Surrogate-model predictions

Fm-3m Ca(111) on Pnma SrGd2O4(100)
functional: ML-r2SCAN+rVV10
remark: this method failed a lab check: work of separation
ideal work of separation: 1.34 J/m^2

monoclinic SrSiO3(10-1) with a fluorite-type DyH2(111) overlayer
functional: ML-r2SCAN+rVV10
remark: this method failed a lab check: work of separation
ideal work of separation: 0.83 J/m^2

P4/mcc NbTe4(111) on Pnma BaCu2Se2(001)
functional: ML-r2SCAN+rVV10
remark: this method failed a lab check: work of separation
ideal work of separation: 0.72 J/m^2

orthorhombic FeP2(010) with a perovskite KTaO3(110) overlayer
functional: ML-r2SCAN+rVV10
ideal work of separation: 0.88 J/m^2

cubic Si(111) with a hexagonal Nb5N6(0001) overlayer
functional: ML-r2SCAN+rVV10
remark: this method failed a lab check: work of separation
ideal work of separation: 2.52 J/m^2

tetragonal CuAlSe2(110) with a face-centered cubic Ag(100) overlayer
functional: ML-r2SCAN+rVV10
remark: this method failed a lab check: work of separation
ideal work of separation: 0.9 J/m^2

Al3Sc(111) on top of quartz-type SiO2(0001)
functional: ML-r2SCAN+rVV10
remark: this method failed a lab check: a work of adhesion's change between two substrates
ideal work of separation: 0.3 J/m^2

Fm-3m LaN(100) on Fd-3m Ca2Ta2O7(100)
functional: ML-r2SCAN+rVV10
ideal work of separation: 1.53 J/m^2